Machine-learning estimates, not calculations

ML-estimated r²SCAN+rVV10 run on trigonal TiTe2 (0001) with a tetragonal MoSi2 (101) overlayer finished: W_sep = 0.76 J/m2
ML-estimated r²SCAN+rVV10 run on hexagonal YCuO2 (11-20) with an orthorhombic Ba3P4 (110) overlayer finished: W_sep = 1.26 J/m2
ML-estimated r²SCAN+rVV10 run on tetragonal Ca4Sb2O (001) with a cubic YAg (100) overlayer (remark: this method failed a lab check: work of separation) finished: W_sep = 1.02 J/m2
ML-estimated r²SCAN+rVV10 run on cubic Pb (110) with a tetragonal CuAl2 (101) overlayer finished: W_sep = 1.28 J/m2
ML-estimated r²SCAN+rVV10 run on TiO2 (110) (P42/mnm) with a tetragonal CrO2 (100) overlayer (remark: this method failed a lab check: work of separation) finished: W_sep = 1.09 J/m2
ML-estimated r²SCAN+rVV10 run on tetragonal SnO2 (101) with a monoclinic HfTe3 (001) overlayer (remark: this method failed a lab check: work of separation) finished: W_sep = 0.45 J/m2
ML-estimated r²SCAN+rVV10 run on Mo(110) on CaZrO3(001) (orthorhombic perovskite structure) (remark: this method failed a lab check: a work of adhesion's change between two substrates) finished: W_sep = 2 J/m2
ML-estimated r²SCAN+rVV10 run on I-42d CuGaS2(101) on Fddd InOF(011) finished: W_sep = 0.79 J/m2
ML-estimated r²SCAN+rVV10 run on cubic Mg2Sn (111) with a cubic TiIr3 (111) overlayer (remark: this method failed a lab check: work of separation) finished: W_sep = 2.49 J/m2
ML-estimated r²SCAN+rVV10 run on cubic FeRh (110) with a hexagonal HfB2 (10-11) overlayer finished: W_sep = 4.59 J/m2
ML-estimated r²SCAN+rVV10 run on rhombohedral TlBiTe2 (01-12) with a hexagonal Tl (10-11) overlayer (remark: this method failed a lab check: work of separation) finished: W_sep = 0.63 J/m2
ML-estimated r²SCAN+rVV10 run on cubic SrS (100) with a monoclinic MnPS3 (001) overlayer finished: W_sep = 0.32 J/m2
ML-estimated r²SCAN+rVV10 run on hexagonal NbAu2 (11-20) with a tetragonal IrO2 (100) overlayer finished: W_sep = 3.71 J/m2
ML-estimated r²SCAN+rVV10 run on tetragonal TiSb2 (110) with a cubic ScNi2 (111) overlayer finished: W_sep = 3.02 J/m2
ML-estimated r²SCAN+rVV10 run on tetragonal W5Si3 (100) with a tetragonal CuAl2 (101) overlayer finished: W_sep = 3.19 J/m2
ML-estimated r²SCAN+rVV10 run on Fm-3m Rb2SnCl6(100) on R-3c ScBO3(10-14) finished: W_sep = 0.25 J/m2
ML-estimated r²SCAN+rVV10 run on film of Hf (0001) on OsO2 (110) (remark: this method has passed no lab check, and failed one on pairs that react) finished: W_sep = 5.16 J/m2
ML-estimated r²SCAN+rVV10 run on CuPd(110) on Nb2C(01−11) (anti-CdI2 structure) (remark: this method has passed no lab check, and failed one on pairs that react) finished: W_sep = 3.6 J/m2
ML-estimated r²SCAN+rVV10 run on Fm-3m Pd(110) on Cmcm Nb2B3(010) finished: W_sep = 4.55 J/m2
ML-estimated r²SCAN+rVV10 run on orthorhombic Cr3C2 (001) with a cubic Mo (100) overlayer finished: W_sep = 5 J/m2
ML-estimated r²SCAN+rVV10 run on cubic YRh2 (110) with a TaN (10-11) (P-62m) overlayer finished: W_sep = 3.24 J/m2
ML-estimated r²SCAN+rVV10 run on R3m Sb2TeSe2(0001) on P-3m1 SrMg2N2(10-11) finished: W_sep = 0.46 J/m2
ML-estimated r²SCAN+rVV10 run on trigonal Sc2C (10-10) with a rhombohedral PdCoO2 (0001) overlayer finished: W_sep = 4.85 J/m2
ML-estimated r²SCAN+rVV10 run on Fm-3m ThGe(100) on Pmmn Cu3Al(001) finished: W_sep = 2.23 J/m2
ML-estimated r²SCAN+rVV10 run on rhombohedral RbTmS2 (10-14) with a monoclinic NbSb2 (20-1) overlayer (remark: this method failed a lab check: work of separation) finished: W_sep = 0.56 J/m2
ML-estimated r²SCAN+rVV10 run on trigonal Hf2N2S (01-11) with a cubic VN (100) overlayer (remark: this method failed a lab check: work of separation) finished: W_sep = 1.23 J/m2
ML-estimated r²SCAN+rVV10 run on film of Rh (111) on Ta-terminated Ta2N (0001) (remark: this method has passed no lab check, and failed one on pairs that react) finished: W_sep = 6.33 J/m2
ML-estimated r²SCAN+rVV10 run on tetragonal AgGaTe2 (110) with a cubic TiW (110) [bcc (110)] overlayer (remark: this method failed a lab check: work of separation) finished: W_sep = 2.27 J/m2
ML-estimated r²SCAN+rVV10 run on hexagonal Ru (10-10) with a cubic YbHg (111) overlayer finished: W_sep = 3.11 J/m2
ML-estimated r²SCAN+rVV10 run on hexagonal WC (11-20) with a cubic Fe3Si (110) overlayer finished: W_sep = 4.36 J/m2
ML-estimated r²SCAN+rVV10 run on Cmce Ga(100) on Im-3m Nb(110) finished: W_sep = 3.46 J/m2
ML-estimated r²SCAN+rVV10 run on orthorhombic Rb2P3 (111) with a hexagonal ZrNi3 (10-10) overlayer (remark: this method failed a lab check: work of separation) finished: W_sep = 2.02 J/m2